Estimated by a model fitted to DFT

| Crystal | Functional | Remark | Work of separation [J/m²] |
|---|---|---|---|
| orthorhombic BaPd(111)/trigonal Sb2Te(0001) junction | ML-r2SCAN+rVV10 | - | 1.06 |
| body-centered cubic Mo(110)/bixbyite-type Pr2O3(100) junction | ML-r2SCAN+rVV10 | this method failed a lab check: work of separation | 1.63 |
| Fm-3m Rh2P(111) on F-43m BeS(110) | ML-r2SCAN+rVV10 | this method failed a lab check: work of separation | 0.91 |
| TiSi2(010) (Fddd)/hexagonal Sr(0001) junction | ML-r2SCAN+rVV10 | - | 1.86 |
| P42/n Nb3Si(100) on P43212 ZnP2(001) | ML-r2SCAN+rVV10 | this method failed a lab check: work of separation | 2.58 |
| Pm-3m Pd3Sn(111) on I4/mcm Ta5Si3(110) | ML-r2SCAN+rVV10 | - | 3.81 |
| tetragonal Ta2B(101)/cubic Ir(111) junction | ML-r2SCAN+rVV10 | - | 5.53 |
| I-42d CaGeN2(110) on R-3m Bi2Te2S(0001) | ML-r2SCAN+rVV10 | - | 0.38 |
| Co2Si-type Ni2Ge(001)/polar orthorhombic ZrO2(100) junction | ML-r2SCAN+rVV10 | this method failed a lab check: work of separation | 1.52 |
| orthorhombic SiSe2(010)/monoclinic Al2O3(100) junction | ML-r2SCAN+rVV10 | - | 0.28 |
| ε-Ni3N(0001)/tetragonal WSi2(001) junction | ML-r2SCAN+rVV10 | - | 4.89 |
| monoclinic Y2Si2O7(110)/tetragonal K2MgH4(001) junction | ML-r2SCAN+rVV10 | - | 0.56 |
| tetragonal MnO2(110)/rhombohedral double perovskite Ba2BiSbO6(11-20) junction | ML-r2SCAN+rVV10 | - | 1.4 |
| MgCu2-type NdPt2(100)/orthorhombic Sr2Sn(001) junction | ML-r2SCAN+rVV10 | this method failed a lab check: work of separation | 1.84 |
| CsCl-type ErMg(110)/β-Ta2N(0001) junction | ML-r2SCAN+rVV10 | - | 3.76 |
| Pnma MoGe2(100) on P-6m2 ZrTe(10-10) | ML-r2SCAN+rVV10 | - | 0.68 |